README: all listed values are machine-learned estimates of what the stated method would give and should not be cited as calculations or measurements. Some random noise has been added.

For a system consisting of the defect in diamond-cubic Ge (Fd-3m) made by adding one tantalum atom in an interstitial position to a single As4V defect (remark: all defects neutral), the surrogate HSE06 binding energy of the added interstitial is about 1.93 eV.
Going by surrogate HSE06, the binding energy (neutral pair from neutral constituents, positive if bound) for an Au–Re defect pair (Au<sub>i</sub>–Re<sub>Si</sub>) in diamond cubic silicon (Fd-3m, No. 227) should be 1.4 eV.
If surrogate HSE06 is used for the defect in diamond-cubic germanium made by adding a single molybdenum interstitial to the Te4V complex, the resulting capture energy (drop in energy on adding one neutral interstitial to the neutral cluster) is 1.32 eV.
The entry for a monovacancy with one C and one In substituted in its first shell in diamond cubic elemental silicon records the surrogate HSE06 total association energy (energy released when the vacancy and all dopants come together, all species neutral) as about 2.3 eV.
For a system consisting of the C-Se pair (C_Ge–Se_Ge) in α-Ge, the surrogate HSE06 binding energy Eb (positive if bound) for neutral pair from neutral constituents is 1.12 eV.
Q: What is the surrogate HSE06 E_bind for neutral defects (> 0 is attractive) for Re on Ge's site next to Ru on Si's site in zinc-blende SiGe (F-43m, an ordered alloy)? A: 1.2 eV.
If surrogate HSE06 is used for substitutional Si paired with substitutional vanadium in diamond-cubic Ge, the resulting binding energy of the complex (energy cost of separating the pair) for neutral pair from neutral constituents is about 0.35 eV.
